{"formula": "SnVSe4", "sg": "P2/m", "xc": "ML-r2SCAN+rVV10", "plasma frequency [eV]": 1.62}
{"formula": "Ca2HfTiAl2", "sg": "Pmc21", "xc": "ML-r2SCAN meta-GGA", "plasma frequency [eV]": 1.62}
{"formula": "TmNi6Pt2", "sg": "C2/m", "xc": "ML-r2SCAN meta-GGA", "plasma frequency [eV]": 3.86}
{"formula": "Sr2Ir3InGe4", "sg": "I-4m2", "xc": "ML-r2SCAN meta-GGA", "plasma frequency [eV]": 3.97}
{"formula": "AgAu2Sn4", "sg": "C2/m", "xc": "ML-r2SCAN, from the Fermi surface", "mean plasma frequency [eV]": 6.30}
{"formula": "Ba5Sr10Sn4Ge2Rh3", "sg": "Cmm2", "xc": "ML-r2SCAN+rVV10", "plasma frequency [eV]": 1.29}
{"formula": "Zr4CdIn2Sb", "sg": "P-6m2", "xc": "ML-r2SCAN meta-GGA", "plasma frequency [eV]": 2.98}
{"formula": "Mg2Co6Ag", "sg": "P42/mnm", "xc": "ML-r2SCAN meta-GGA", "plasma frequency [eV]": 5.03}
{"formula": "Sr7Zn14SnF10", "sg": "Fd-3m", "xc": "ML-r2SCAN+rVV10", "plasma frequency [eV]": 2.36}
{"formula": "Y2Cu2In", "sg": "P4/mbm", "xc": "ML-r2SCAN meta-GGA", "plasma frequency [eV]": 3.98}
{"formula": "AuAlTe", "sg": "C2/m", "xc": "ML-r2SCAN+rVV10", "plasma frequency [eV]": 1.85}
{"formula": "Sr2PdSb2", "sg": "C2/m", "xc": "ML-r2SCAN+rVV10", "plasma frequency [eV]": 2.37}